# ML estimates for real and hypothetical materials

Calculations on VNb9S20 (P-1) with ML-HSE06 yield an estimated Eg of 0.0 eV.
Calculations on tetragonal FePtSn2Ta2 (I-42d) with ML-HSE06 yield an estimated Eg of 1.5 eV.
With ML-HSE06, we obtain for monoclinic GaS2Se3Y6 (C2/m) an estimated Eg of 0.0 eV.
Calculations on orthorhombic Ag2GeMnS4 (Pnc2) with ML-HSE06 yield an estimated Eg of 2.2 eV.
With ML-HSE06, we obtain for triclinic CaGeNa2Se4 (P1) an estimated Eg of 2.7 eV.
Calculations on trigonal Ba2MnSe6Ti (P-3m1) with ML-HSE06 yield an estimated Eg of 0.0 eV.
With ML-HSE06, we obtain for Mn2Sn3O8 (P63mc) an estimated Eg of 2.0 eV.
With ML-HSE06, we obtain for Li2MnNb2O5 (R3m) an estimated Eg of 1.8 eV.
With ML-HSE06, we obtain for tetragonal ILi4O5 (I4) an estimated Eg of 1.9 eV.
Calculations on monoclinic AsCsSe2 (Cc) with ML-DD-r²SCANH with spin-orbit coupling yield an estimated Eg of 2.9 eV.
With ML-HSE06, we obtain for orthorhombic ordered Al0.5Ga0.5Ni2BO5 (Pbam) an estimated Eg of 4.9 eV.
With ML-HSE06, we obtain for Co5O8 (C2/m) an estimated Eg of 2.3 eV.